Predictions of a model fitted to DFT for known or invented materials

ML-hybrid DFT (HSE06) run on Nb3In3Ag3O2F14 (P212121) finished: predicted band gap = 1.52 eV
ML-DFT (r2SCAN) run on LiCa2AgSeS2 (R-3m) finished: shear modulus = 29.5 GPa